crystal; space group; system; theory; remark; result
In (101) on top of MgF2 (101) (rutile type); -; -; ML-r²SCAN+rVV10 with HSE06 band edges; -; barrier height ΦBn 2.68 eV
interface between crystalline Ti3HfC4 and HfO2, interfacial oxygen 2 nm⁻²; -; -; ML-r2SCAN; a learned potential made the glass; work of separation with slabs frozen at the interface geometry 3.99 J/m^2
Na3Ti3Ir2S3F17; P212121; -; ML-r²SCANh; -; optical dielectric constant 2.80
LiCu2SbS4; I-4; (110) surface, from the bulk band edges; ML-HSE06; -; ionization potential (IP) 6.10 eV
aluminum hydride AlH3; P-3c1; (01-12) face, from the bulk band edges; ML-r2SCAN; -; ionization potential (IP) 6.68 eV
magnesium cobalt ruthenium germanide MgCoRuGe; F-43m; -; ML-r2SCAN; -; formation energy per atom -0.14 eV/atom
C4H8N3O3P; P21; -; ML-r²SCAN+rVV10; -; average electron effective mass 5.7 m_e
Ca2NdNbSe6; P21/c; -; ML-r2SCAN; -; formation energy per atom -1.70 eV/atom
amorphous Ga89Al7Mg4 oxide; -; -; ML-r2SCAN; a learned potential made the glass; formation energy per atom -2.32 eV/atom
91.3SrO–5.4La2O3–3.3Ta2O5 glass (mol%); -; -; ML-r²SCAN+rVV10; a learned potential made the glass; mass density 4.86 g cm⁻³
Pnnm CuSe2(101) on Fm-3m BaTe(100); -; -; ML-r²SCAN+rVV10 with HSE06 band edges; this method failed a lab check; barrier height ΦBn 1.71 eV
intermetallic ThPt12; I4/m; -; ML-r2SCAN; -; predicted E_gap 0.00 eV
Ga21Si13Te66 glass; -; -; ML-r²SCAN+D3; a learned potential made the glass; predicted band gap excluding tail states 1.19 eV
Zn2Cd2OSe2F2; I4/mmm; -; ML-r²SCAN and HSE06; -; optical dielectric constant 5.13
Ba2Au4Ge3Si; P-4m2; -; ML-r2SCAN; -; shear modulus G 31.5 GPa
intermetallic Hf6IrGa2; Cmcm; -; ML-r2SCAN; -; Drude plasma frequency 3.02 eV